Mo1 Na1 O5 P1 (C2/c)
functional: ML-r2SCAN+U
incompressibility: 102 GPa

Ge3 Sc3 V10 (Fmm2)
functional: ML-DFT (r2SCAN)
plasma energy ħω_p: 1.5 eV

NiAl(110) on MgWO4(010) (wolframite structure)
functional: ML-r2SCAN+rVV10 with HSE06 band edges
n-type Schottky barrier: 0.6 eV

Mo(110) [Im-3m] deposited on BP(110) [F-43m]
functional: ML-r2SCAN+rVV10 with HSE06 band edges
remark: this method failed a lab check
n-type Schottky barrier: 1.1 eV

a-HfSiO4 with an Au3Si overlayer
functional: ML-DFT (r2SCAN)
remark: a learned potential made the glass; this method failed a lab check
effective work function: 4.6 eV

crystalline Hf3Ta on amorphous HfO2 with 4.5 O/nm² between them
functional: ML-DFT (r2SCAN)
remark: a learned potential made the glass
rigid work of separation: 3.4 J/m2

P63/mmc Nb2AlC(0001) on C2/c Nb2O5(111)
functional: ML-r2SCAN+rVV10
remark: this method failed a lab check
W_sep: 2.9 J/m2

Cs1 F6 K1 Np1 (P-31c)
functional: ML-r2SCAN+U
CBM effective mass: 46 mₑ